These calculated values have been blurred a little, so none is exact

At the approximate HSE06 level, F occupying one O site adjacent to the H interstitial in polar orthorhombic HfO2 shows a 0/-2 ionization level above the VBM of 4.96 eV.